- Ca3Si on an a-HfSiO4 substrate: ML-DFT-r2SCAN (remark: a learned potential made the glass; this method failed a lab check) effective work function 3.62 eV
- crystalline NbZr on an a-Al2O3 substrate, with 7 O/nm² at the interface: ML-DFT-r2SCAN (remark: a learned potential made the glass; this method failed a lab check) effective work function 3.56 eV
- Ti3Cd on an a-Al2O3 substrate, with 7 O/nm² at the interface: ML-DFT-r2SCAN (remark: a learned potential made the glass; this method failed a lab check) effective work function 3.77 eV
- Y3Ni on amorphous SiO2: ML-DFT-r2SCAN (remark: a learned potential made the glass; this method failed a lab check) effective work function 3.19 eV
- La3Ru on amorphous HfSiO4: ML-DFT-r2SCAN (remark: a learned potential made the glass; this method failed a lab check) effective work function 3.70 eV
- crystalline ScTaN2 on an a-ZrO2 substrate, with 2 O/nm² at the interface: ML-DFT-r2SCAN (remark: a learned potential made the glass; this method failed a lab check) effective work function 3.80 eV
- crystalline Zr3Nb on an a-HfO2 substrate, with 2 O/nm² at the interface: ML-DFT-r2SCAN (remark: a learned potential made the glass; this method failed a lab check) effective work function 3.58 eV
- InCa on an a-ZrO2 substrate: ML-DFT-r2SCAN (remark: a learned potential made the glass; this method failed a lab check) effective work function 3.54 eV
- Y3Zr on an a-ZrO2 substrate: ML-DFT-r2SCAN (remark: a learned potential made the glass; this method failed a lab check) effective work function 3.59 eV
- crystalline AgTi on an a-HfSiO4 substrate, with 4.5 O/nm² at the interface: ML-DFT-r2SCAN (remark: a learned potential made the glass; this method failed a lab check) effective work function 4.15 eV
- AlLa on an a-ZrO2 substrate, with 2 O/nm² at the interface: ML-DFT-r2SCAN (remark: a learned potential made the glass; this method failed a lab check) effective work function 3.52 eV
- Ir3Ga on amorphous HfO2: ML-DFT-r2SCAN (remark: a learned potential made the glass; this method failed a lab check) effective work function 4.48 eV
- SrTi on amorphous ZrO2: ML-DFT-r2SCAN (remark: a learned potential made the glass; this method failed a lab check) effective work function 3.56 eV
- tantalum nitride on an a-SiO2 substrate: ML-DFT-r2SCAN (remark: a learned potential made the glass; this method failed a lab check) effective work function 3.96 eV
- V3Al on an a-HfO2 substrate: ML-DFT-r2SCAN (remark: a learned potential made the glass; this method failed a lab check) effective work function 3.71 eV
- IrCo on an a-ZrO2 substrate: ML-DFT-r2SCAN (remark: a learned potential made the glass; this method failed a lab check) effective work function 4.72 eV
- W3Cr on amorphous HfSiO4: ML-DFT-r2SCAN (remark: a learned potential made the glass; this method failed a lab check) effective work function 4.22 eV
- CaW on amorphous HfSiO4: ML-DFT-r2SCAN (remark: a learned potential made the glass; this method failed a lab check) effective work function 3.69 eV
- Sr3Pd on an a-Al2O3 substrate, with 4.5 O/nm² at the interface: ML-DFT-r2SCAN (remark: a learned potential made the glass; this method failed a lab check) effective work function 3.22 eV
- LuPt on an a-SiO2 substrate: ML-DFT-r2SCAN (remark: a learned potential made the glass; this method failed a lab check) effective work function 3.51 eV
- largely disordered V3Al on amorphous HfO2 with 4.5 O/nm² between them: ML-DFT-r2SCAN (remark: a learned potential made the glass; this method failed a lab check) effective work function 3.89 eV
- CaCd on an a-HfO2 substrate, with 4.5 O/nm² at the interface: ML-DFT-r2SCAN (remark: a learned potential made the glass; this method failed a lab check) effective work function 3.56 eV
- AuGa on an a-ZrO2 substrate: ML-DFT-r2SCAN (remark: a learned potential made the glass; this method failed a lab check) effective work function 4.08 eV
- Tl3Mg on an a-Al2O3 substrate, with 4.5 O/nm² at the interface: ML-DFT-r2SCAN (remark: a learned potential made the glass; this method failed a lab check) effective work function 4.55 eV
- largely disordered Sc3Ir on an a-Al2O3 substrate, with 7 O/nm² at the interface: ML-DFT-r2SCAN (remark: a learned potential made the glass; this method failed a lab check) effective work function 3.23 eV
- AgHf on an a-Al2O3 substrate: ML-DFT-r2SCAN (remark: a learned potential made the glass; this method failed a lab check) effective work function 3.78 eV
- Ca3Mo on amorphous ZrO2 with 4.5 O/nm² between them: ML-DFT-r2SCAN (remark: a learned potential made the glass; this method failed a lab check) effective work function 3.51 eV
- Cd3Ba on amorphous Al2O3: ML-DFT-r2SCAN (remark: a learned potential made the glass; this method failed a lab check) effective work function 3.33 eV
- Pt3Ag on an a-HfO2 substrate: ML-DFT-r2SCAN (remark: a learned potential made the glass; this method failed a lab check) effective work function 4.72 eV
- GaHf on amorphous HfO2: ML-DFT-r2SCAN (remark: a learned potential made the glass; this method failed a lab check) effective work function 3.65 eV
- zirconium nitride on an a-Al2O3 substrate, with 2 O/nm² at the interface: ML-DFT-r2SCAN (remark: a learned potential made the glass; this method failed a lab check) effective work function 3.84 eV
- Mg3Ni on an a-SiO2 substrate: ML-DFT-r2SCAN (remark: a learned potential made the glass; this method failed a lab check) effective work function 3.31 eV